Machine-learning estimates, not calculations

estimated HSE06 hybrid DFT run on HfO2 (Pca21), Mg on Hf's site next to interstitial O finished: binding energy for Mg_Hf^2- + O_i^2- → (Mg_Hf–O_i)^4- (positive if bound) = -0.19 eV